Approximate values from a learned model for possibly hypothetical materials (not simulated directly)

* Hf7O16Sn [No. 2]: ML-r²SCAN (remark: without LO-TO splitting) highest phonon wavenumber at q = 0 (without LO–TO splitting) 781 cm^-1